Estimates only: a machine-learned model predicted what each named method would give, and no value below is a calculation or measurement. Some random noise has been added.

Evaluating the binding energy (separated minus paired, all defects neutral) for Hf occupying one Ga site directly beside the H interstitial in zinc-blende GaAs with ML-HSE06 gives 1.51 eV.
With ML-HSE06, the pair binding energy for Fe occupying one Si site and In at a site normally held by Ge side by side in SiGe, ordered as zinc blende (the real alloy is random) (remark: all defects neutral) is 0.51 eV.
The ML-HSE06 value of the defect-pair binding energy for 3C-SiC with Y occupying one Si site sitting right next to a single Cl interstitial (remark: all defects neutral) is 1.67 eV.
The table lists the ML-HSE06 complex binding energy (sum of the two neutral formation energies minus that of the neutral pair) for an extra Ni atom between lattice sites immediately neighbouring Mo occupying one Ga site in zinc-blende GaSb as about 0.8 eV.
The value we adopt for the ML-r2SCAN bulk-to-interface segregation energy of the PdSi/Ge(111) heterointerface hosting one Sb atom in place of a host Ge atom (remark: an idealized interface) is -1.2 eV.
